Values estimated by a neural network for materials that may not exist (not simulated directly):

* rhombohedral strontium aluminum osmium oxide Sr2AlOsO6 in R-3m: ML-DFT (r2SCAN) conduction-band effective mass 2.11 m0
* orthorhombic iridium(IV) fluoride in Cmce: ML-DFT (r2SCAN) conduction-band effective mass 10.5 m0
* cubic bismuth copper chloride BiCuCl6 in F-43m: ML-r2SCAN+rVV10 conduction-band effective mass 3.0 m0
* CsAcTa2O7 in P4/mmm: ML-DFT (r2SCAN) conduction-band effective mass 0.51 m0
* orthorhombic strontium zinc cadmium selenide Sr3Zn2CdSe6 in Pna2_1: ML-r2SCAN+rVV10 conduction-band effective mass 0.236 m0
* Cs5AgP2 in P63/mmc: ML-r2SCAN+rVV10 conduction-band effective mass 0.36 m0
* cubic ordered Na1.5Li1.5SbF6 in Ia-3d: ML-DFT (r2SCAN) conduction-band effective mass 3.0 m0
* monoclinic Al1 Li1 O10 Si4 in P2/c: ML-DFT (r2SCAN) conduction-band effective mass 0.55 m0
* monoclinic cesium silver uranium chloride CsAgUCl5 in C2/m: ML-r2SCAN+U conduction-band effective mass 1.84 m0
* triclinic N3 P1 Ti1 in P-1: ML-DFT (r2SCAN) conduction-band effective mass 1.34 m0
* Rb3Y2(AsO4)3 in C2/c: ML-DFT (r2SCAN) conduction-band effective mass 0.50 m0
* triclinic As1 Ca4 Li2 O2 P1 in P-1, carriers: both: ML-HSE06 with spin-orbit coupling where it matters, over all directions conduction-band effective mass 0.48 m0
* monoclinic K2Zn2(C2O4)3·2H2O in P2_1/c: ML-r2SCAN+rVV10 conduction-band effective mass 9.0 m0
* triclinic F1 Mn1 P1 Se4 in P-1: ML-r2SCAN+U conduction-band effective mass 0.86 m0
* rhombohedral strontium nickel sulfide Sr3NiS4 in R-3c: ML-r2SCAN+U conduction-band effective mass 4.7 m0
* tetragonal potassium iron sulfide K5Fe8S10 in I4/m: ML-DFT (r2SCAN) conduction-band effective mass 7.7 m0
* triclinic B4 Lu1 O12 Sc3 in P-1: ML-DFT (r2SCAN) conduction-band effective mass 3.3 m0
* Mg4UTcNi3O12 in Pc: ML-r2SCAN+U+rVV10 conduction-band effective mass 13.3 m0
* monoclinic Co1 K4 O6 Te1 in P2/c: ML-r2SCAN+U conduction-band effective mass 0.52 m0
* PbCa2(TeO3)3 in P21: ML-DFT (r2SCAN) conduction-band effective mass 2.23 m0
* orthorhombic B3 C1 K1 N2 in Cmcm: ML-DFT (r2SCAN) conduction-band effective mass 0.45 m0
* orthorhombic cesium calcium cerium arsenide Cs4Ca2CeAs4 in Immm: ML-DFT (r2SCAN) conduction-band effective mass 13.1 m0
* monoclinic sodium scandium aluminum selenide Na3Sc2AlSe6 in C2/m: ML-r2SCAN+rVV10 conduction-band effective mass 0.75 m0
* BaBiCuSe3 in P21/m: ML-r2SCAN+rVV10 conduction-band effective mass 0.37 m0
* triclinic C16H13FO2Se in P-1: ML-r2SCAN+rVV10 conduction-band effective mass 6.2 m0
* monoclinic Cl1 Eu1 F7 Ge2 Mn1 in P2_1/m: ML-r2SCAN+U conduction-band effective mass 5.5 m0
* triclinic F6 Ge1 In1 in P-1: ML-DFT (r2SCAN) conduction-band effective mass 0.85 m0
* orthorhombic F8 S3 Se3 V4 in Cmcm: ML-r2SCAN+rVV10 conduction-band effective mass 2.67 m0
* triclinic sodium plutonium copper fluoride Na2PuCuF8 in P-1: ML-DFT (r2SCAN) conduction-band effective mass 15.8 m0
* orthorhombic Bi1 F2 Ga3 O6 in Cmmm: ML-DFT (r2SCAN) conduction-band effective mass 0.262 m0
* Cs2Cd3Cl8 in C2/m: ML-r2SCAN+rVV10 conduction-band effective mass 0.47 m0
* triclinic As1 C18 Cl1 Li14 in P-1: ML-r2SCAN+rVV10 conduction-band effective mass 0.77 m0